Estimated by a model fitted to DFT

| formula | space group | case | theory | result |
|---|---|---|---|---|
| B1 N1 | F4̄3m | B-site Ca next to B-site Ti | ML-HSE06 | Eb for (Ca_B–Ti_B)⁻ from Ca_B⁻ + Ti_B⁰ (positive = bound) 0.4 eV |
| Al1 N1 | - | N-site As next to Al-site Nb | ML-estimated HSE06 | Eb for (As_N–Nb_Al)⁺ from As_N⁰ + Nb_Al⁺ (positive = bound) 0.65 eV |
| 3C-SiC | F4̄3m | C-site B next to C-site Sb | ML-predicted HSE06 | Eb for n-type limit, EF = Ec (positive = bound) 0.65 eV |
| c-In₂O₃ | - | In-site Ca next to an In vacancy | surrogate HSE06 | Eb for n-type limit, EF = Ec (positive = bound) -0.97 eV |
| N2 O1 Si2 | Cmc2₁ | Si-site B next to N-site S | estimated HSE06 | Eb for (B_Si–S_N)⁺ from B_Si⁰ + S_N⁺ (positive = bound) 1.04 eV |
| O1 Zn1 | - | Cr interstitial defect next to a F interstitial defect | ML-predicted HSE06 | Eb for EF = Ev + Eg/2 (positive = bound) 1.41 eV |
| rhombohedral LaAlO3 | R-3c | Mg on La's site next to Ta on La's site | surrogate HSE06 | Eb for (Mg_La–Ta_La)³⁻ from Mg_La⁻ + Ta_La²⁻ (positive = bound) -0.02 eV |
| cubic diamond (C) | - | substitutional Cd next to substitutional Cl | ML-estimated HSE06 | Eb for (Cd_C–Cl_C)⁺ from Cd_C⁻ + Cl_C²⁺ (positive = bound) 5.38 eV |